Estimated by a model fitted to DFT

* β-trisilicon tetranitride [P6₃/m], Na–Na defect pair (Na(Si)–Naᵢ): ML-predicted hybrid DFT (HSE06) (remark: shallow levels aren't counted) transition level above valence band (-1/-2) 1.96 eV
* cubic diamond (carbon), Al–Ni defect pair (Al(C)–Niᵢ): estimated hybrid DFT (HSE06) (remark: shallow levels aren't counted) transition level above valence band (0/-1) 3.54 eV
* zinc-blende gallium monophosphide, Cu–S defect pair (Cu(Ga)–S(P)): ML-hybrid DFT (HSE06) (remark: shallow levels aren't counted) transition level above valence band (0/-1) 0.39 eV
* hexagonal lanthanum sesquioxide [P-3m1], P–Ti defect pair (P(O)–Ti(La)): surrogate hybrid DFT (HSE06) (remark: shallow levels aren't counted) transition level above valence band (+4/+2) 2.4 eV
* monoclinic hafnium(IV) oxide [P2₁/c], La–O defect pair (La(Hf)–Oᵢ): surrogate hybrid DFT (HSE06) (remark: shallow levels aren't counted) transition level above valence band (0/-1) 1.26 eV
* wurtzite GaN [P63mc], Zr on Ga's site next to interstitial Ga: ML-hybrid DFT (HSE06) (remark: shallow levels aren't counted) transition level above valence band (+2/+1) 2.79 eV
* α-quartz silicon(IV) oxide, Re–Fe defect pair (Re(Si)–Feᵢ): estimated hybrid DFT (HSE06) (remark: shallow levels aren't counted) transition level above valence band (+3/+2) 1.21 eV
* CaF2 [Fm-3m], B on Ca's site next to Be on Ca's site: ML-predicted hybrid DFT (HSE06) (remark: shallow levels aren't counted) transition level above valence band (+1/-1) 7.22 eV
* antiferrodistortive strontium titanium trioxide, Be–Sc defect pair (Be(Ti)–Sc(Ti)): ML-estimated hybrid DFT (HSE06) (remark: shallow levels aren't counted) transition level above valence band (-1/-3) 1 eV
* zinc-blende SiGe [F-43m], Ag on Ge's site next to Cr on Ge's site, an ordered alloy: surrogate hybrid DFT (HSE06) (remark: shallow levels aren't counted) transition level above valence band (-1/-2) 0.96 eV
* cubic Sc2O3 [Ia-3], Ca on Sc's site next to Sr on Sc's site: surrogate hybrid DFT (HSE06) (remark: shallow levels aren't counted) transition level above valence band (+1/0) 0.57 eV
* wurtzite aluminium nitride [P6₃mc], O–Zr defect pair (O(N)–Zr(Al)): surrogate hybrid DFT (HSE06) (remark: shallow levels aren't counted) transition level above valence band (+2/+1) 3.62 eV
* disilicon dinitride oxide (Si₂N₂O) [Cmc2₁], Na–Sn defect pair (Na(Si)–Sn(Si)): estimated hybrid DFT (HSE06) (remark: shallow levels aren't counted) transition level above valence band (-2/-3) 3.2 eV
* molybdenite (moly disulfide) [P6₃/mmc], C–Mn defect pair (C(S)–Mnᵢ): surrogate hybrid DFT (HSE06) (remark: shallow levels aren't counted) transition level above valence band (+1/0) 0.67 eV
* diamond-cubic germanium [Fd-3m], Li–Na defect pair (Liᵢ–Naᵢ): ML-hybrid DFT (HSE06) (remark: shallow levels aren't counted) transition level above valence band (+2/0) 0.62 eV
* zinc-blende CdTe [F-43m], Hf on Cd's site next to In on Cd's site: ML-hybrid DFT (HSE06) (remark: shallow levels aren't counted) transition level above valence band (+3/+1) 1.21 eV
* zinc-blende ZnSe [F-43m], Cl on Se's site next to Mo on Zn's site: ML-estimated hybrid DFT (HSE06) (remark: shallow levels aren't counted) transition level above valence band (+1/0) 1.88 eV
* rutile titanium(IV) oxide, Ag–Mg defect pair (Ag(Ti)–Mg(Ti)): ML-predicted hybrid DFT (HSE06) (remark: shallow levels aren't counted) transition level above valence band (+1/0) 0.25 eV
* 3C-carborundum [F-43m], Mo–Ni defect pair (Mo(Si)–Niᵢ): estimated hybrid DFT (HSE06) (remark: shallow levels aren't counted) transition level above valence band (+1/0) 1.49 eV
* zinc-blende gallium monoarsenide, F–vacancy defect pair (F(As)–V(As)): ML-hybrid DFT (HSE06) (remark: shallow levels aren't counted) transition level above valence band (+3/+1) 0.2 eV
* cubic BAs [F-43m], Sb on B's site next to Sr on B's site: ML-estimated hybrid DFT (HSE06) (remark: shallow levels aren't counted) transition level above valence band (0/-1) 1.69 eV
* monoclinic ZrO2 [P21/c], In on Zr's site next to Mg on Zr's site: ML-predicted hybrid DFT (HSE06) (remark: shallow levels aren't counted) transition level above valence band (+2/+1) 0.27 eV
* sapphire (aluminum(III) oxide), In–In defect pair (In(Al)–In(Al)): ML-hybrid DFT (HSE06) (remark: shallow levels aren't counted) transition level above valence band (+1/0) 0.31 eV
* tungstenite (tungsten(IV) sulfide) [P6₃/mmc], defect pair of a N interstitial defect and a vanadium interstitial defect: ML-predicted hybrid DFT (HSE06) (remark: shallow levels aren't counted) transition level above valence band (+1/0) 0.91 eV
* diamond cubic Si [Fd-3m], Ni on Si's site next to interstitial Ni: surrogate hybrid DFT (HSE06) (remark: shallow levels aren't counted) transition level above valence band (0/-1) 0.8 eV
* beta-gallium sesquioxide [C2/m], S–Ni defect pair (S(O)–Niᵢ): ML-estimated hybrid DFT (HSE06) (remark: shallow levels aren't counted) transition level above valence band (+4/+2) 1.04 eV
* rutile tin(IV) oxide, Ga–La defect pair (Ga(Sn)–La(Sn)): surrogate hybrid DFT (HSE06) (remark: shallow levels aren't counted) transition level above valence band (0/-1) 1.1 eV
* zinc-blende boron nitride, Zr–Cl defect pair (Zr(B)–Clᵢ): estimated hybrid DFT (HSE06) (remark: shallow levels aren't counted) transition level above valence band (0/-1) 5.21 eV